Surrogate-model predictions

When one Si atom in place of a host Ga atom next to Te occupying one N site in wurtzite GaN is calculated with ML-HSE06, the binding energy, neutral complex from neutral partners is -0.61 eV.
When the nearest-neighbour configuration of the Na_i defect and an extra Cu atom between lattice sites in Si-I is calculated with ML-HSE06, the stabilization energy of the pair in Cu_i(0) + Na_i(+1) → Cu_i–Na_i(+1) is 0.18 eV.